Neural-network predictions for real and hypothetical materials (not simulated directly)

Task: estimate the ML-r²SCAN result for SrFeRuHf2 (P4/nmm, tetragonal).
Answer: estimated energy gap 0.0 eV

Q: What does ML-HSE06 give for amorphous As57Sb11Se18Te14 (remark: a learned potential made the glass)?
A: The estimated band gap excluding tail states is 1.6 eV.

Q: What does ML-HSE06 give for the (100) surface of In2GaSb3 (I-4m2) (from the bulk band edges)?
A: The valence band maximum below the vacuum level is 4.8 eV.

Q: What does ML-r2SCAN+rVV10 with HSE06 band edges give for ML PtSe2 in contact with Cd(10-10) (remark: this method failed a lab check)?
A: The n-type SBH is 0.7 eV.

Q: What does ML-r²SCAN give for Zn7Ni2Hg3S12 (P21, monoclinic)?
A: The estimated energy gap is 0.7 eV.

Q: What does ML-r2SCAN+rVV10 give for orthorhombic BiInO3(110) deposited on marcasite-type OsSb2(010) (remark: this method failed a lab check)?
A: The work of separation W_sep is 1.0 J/m^2.

Q: What does ML-r2SCAN+rVV10 give for Cs2KAsCl6 (Fm-3m, cubic)?
A: The estimated energy gap is 3.7 eV.

Q: What does an ML model of a dielectric-dependent hybrid+SOC give for the LaScO3/PbZr0.25Ti0.75O3 heterojunction (substrate: CaHfO3(001)) (remark: this method failed a lab check)?
A: The conduction band offset of PbZr0.25Ti0.75O3 with respect to LaScO3 is -2.8 eV.

Q: What does ML-r2SCAN with HSE06 band edges give for Sr-site Dy (DySr) in Sr2InTaO6 (C2/m, monoclinic) (Δμ at the growth limit of lowest defect ΔHf) (remark: further charges may be stable)?
A: The ΔHf (EF = E_VBM + Eg/2) is 0.2 eV.

Task: estimate the ML-r²SCAN result for Ir10AlB3 (Fm-3m, cubic).
Answer: shear modulus 124 GPa

Q: What does ML-GW (G₀W₀@r2SCAN) give for PdSO3 (P21/m)?
A: The estimated energy gap is 2.9 eV.

Q: What does ML-r2SCAN+rVV10 give for chalcopyrite MgGeAs2(110) deposited on cubic Rb2TeCl6(100), fit 3 (remark: this method failed a lab check)?
A: The work of separation W_sep is 0.2 J/m^2.

Q: What does ML-r²SCAN give for a Sr3Rh(CN)3(0001) slab (P63/m, hexagonal)?
A: The γ_surf is 0.6 J/m^2.

Q: What does ML-r2SCAN+D3 give for a-Sb41Se59 (remark: a learned potential made the glass)?
A: The energy of formation is -0.2 eV/atom.

Task: estimate the ML-RPBE result for a Ba6AsN(100) slab (C2/m, monoclinic).
Answer: adsorption energy of CH3 calculated with the RPBE functional 0.4 eV

Q: What does ML-r2SCAN+rVV10 give for a-Si0.65Ca0.2Na0.08Al0.07O1.645 (remark: a learned potential made the glass)?
A: The formation energy E_f is -3.1 eV/atom.